ML-r2SCAN+U predicts that SrCd2F6 (strontium cadmium fluoride) (C2/m) has a predicted band gap of 4.67 eV. ML-r²SCAN gives SmInSi3 (samarium indium silicide) (I4mm) (remark: 4f levels left out) a predicted band gap of 0.00 eV. ML-TASK gives La3AsS3 (P213) a predicted band gap of 2.06 eV. ML-r²SCAN predicts that Th4Y4Ca intermetallic (I4/mmm) has a predicted band gap of 0.00 eV. ML-r2SCAN0 predicts that Sr26TmO26N (Imm2) (remark: 4f levels left out) has a predicted band gap of 4.07 eV. ML-r2SCAN+rVV10 gives LaMoF7 (lanthanum molybdenum fluoride) (C2/c) a predicted band gap of 1.12 eV. ML-r2SCAN+rVV10 gives C16H20CuN14 (P-1) a predicted band gap of 1.62 eV. ML-r²SCAN gives V2NiRuSn2 intermetallic (Pm) a predicted band gap of 0.33 eV.